# Estimates from a network trained on simulations (not calculations)

| Compound | Symmetry | System | Method | Surface energy [J/m²] |
|---|---|---|---|---|
| Li10Cd6Ni4O15 | P21 | (100) surface | ML-r²SCAN | 0.9 |
| U2Cr2C3 | C2/m | (11-1) surface | ML-r²SCAN | 2.0 |
| Be15Cu5Te6Se2 | P2/m | (10-2) surface | ML-RPBE | 0.2 |
| Sr3YPd20 | P-1 | (001) surface | ML-r²SCAN | 1.4 |
| Ir2Be | P-3m1 | (10-10) surface | ML-r²SCAN | 2.6 |
| KTlIn2TeSe3 | C2 | (010) surface | ML-r2SCAN+rVV10 | 0.4 |
| Y2AsP | I41/amd | (001) surface | ML-r²SCAN | 0.8 |
| perovskite CdTiO3 | Pnma | (210) surface | ML-r²SCAN | 1.0 |